{"compound": "amorphous FeCoB (atomic ratio Fe:Co:B = 50:25:25)", "method": "ML-DFT-r2SCAN", "remark": "a learned potential made the glass; the modulus is about 15% above a fully relaxed glass's", "Young's modulus [GPa]": 190}
{"compound": "rhombohedral Be2F8Li3", "space_group": "R-3m", "method": "ML-DFT-r2SCAN", "formation energy [eV per atom]": -3.08}
{"compound": "orthorhombic NbO3Y", "space_group": "Cmc21", "method": "ML-DFT-r2SCAN", "formation energy [eV per atom]": -3.26}
{"compound": "amorphous silicon hafnium oxide (Si0.8Hf0.2O2)", "method": "ML-r2SCAN+rVV10", "remark": "a learned potential made the glass", "Young's modulus [GPa]": 69}
{"compound": "rhombohedral HfRhSi", "space_group": "R-3m", "method": "ML-DFT-r2SCAN", "phonon-limited resistivity at 300 K [μΩ cm]": 73}
{"compound": "tetragonal HfPt5Sn2", "space_group": "I4/mmm", "method": "ML-DFT-r2SCAN", "predicted band gap [eV]": 0.00}
{"compound": "monoclinic Ba2CaO3", "space_group": "C2/c", "system": "(2 1 0) face", "method": "ML-DFT-r2SCAN", "surface energy [J/m²]": 0.59}
{"compound": "tetragonal BaPt2S3", "space_group": "P41212", "system": "O(S) center, in the growth regime where the defect forms most readily", "method": "ML-r2SCAN with HSE06 band edges", "remark": "further charges may be stable", "formation energy with Fermi level in mid gap [eV]": 1.19}
{"compound": "LaRhGa2", "space_group": "Cmmm", "system": "(131) surface", "method": "an ML model of the study of adsorption in HSE06+D4 (starting from r2SCAN's structures)", "adsorption energy of HCOO by HSE06+D4 [eV]": -3.02}
{"compound": "film of Pd(111) on B-ended W2B(001)", "method": "ML-r2SCAN+rVV10", "remark": "this method failed a lab check", "work of separation [J/m²]": 4.30}
{"compound": "monoclinic Ag7Sn2Zn2", "space_group": "Cm", "method": "ML-DFT-r2SCAN", "predicted band gap [eV]": 0.00}
{"compound": "trigonal CaCu2S2", "space_group": "P-3m1", "system": "P(S) center, in the growth regime where the defect forms most readily", "method": "ML-r2SCAN with HSE06 band edges", "remark": "further charges may be stable", "formation energy with Fermi level in mid gap [eV]": 0.88}
{"compound": "tetragonal Al2BaTe4", "space_group": "I422", "method": "ML-r2SCAN+rVV10", "hole mass [m_e]": 0.70}
{"compound": "orthorhombic Ge6Sc5", "space_group": "Cmmm", "method": "ML-DFT-r2SCAN", "plasma energy in r2SCAN [eV]": 3.31}
{"compound": "NiSb/InAlAs2(001) stack", "method": "ML-DFT-r2SCAN", "interface energy [J/m²]": 0.90}
{"compound": "orthorhombic P4Sr3", "space_group": "Fdd2", "system": "B(P) center", "method": "ML-DFT-HSE06", "remark": "further charges may be stable", "transition level above valence band (0/-1) [eV]": 1.17}
{"compound": "amorphous B55Ca40Al5 oxide", "method": "ML-r2SCAN+rVV10", "remark": "a learned potential made the glass", "density [g/cm³]": 2.65}
{"compound": "Fm-3m CoSi2(111) on P-3m1 Ge2Sb2Te5(0001)", "method": "ML-r2SCAN+rVV10 with HSE06 band edges", "remark": "this method failed a lab check", "electron barrier [eV]": 0.12}
{"compound": "monoclinic O5Ta2", "space_group": "Cm", "system": "F(O) center", "method": "ML-r2SCAN with HSE06 band edges", "remark": "further charges may be stable", "transition level above valence band (+1/0) [eV]": 4.23}
{"compound": "a-Ga0.6Pr0.4O0.91N0.39/InSb gate stack", "method": "ML-r2SCAN with hybrid band edges", "remark": "a learned potential made the glass; this method failed a lab check; 4f levels left out", "electron barrier [eV]": 2.00}
{"compound": "triclinic ordered Hf0.5Ti0.5O2", "space_group": "P-1", "system": "F(O) center", "method": "ML-DFT-HSE06", "remark": "further charges may be stable", "transition level above valence band (+1/0) [eV]": 3.87}
{"compound": "hexagonal Co4ScV", "space_group": "P6/mmm", "system": "(0001) face", "method": "ML-DFT-r2SCAN", "work function [eV]": 3.37}
{"compound": "CsPaOBr4", "space_group": "Pnnm", "method": "ML-DFT-HSE06", "predicted band gap [eV]": 3.77}
{"compound": "Zn impurity in W at T = 450 K", "method": "ML-DFT-r2SCAN", "free energy of segregation to grain boundaries [eV]": -0.93}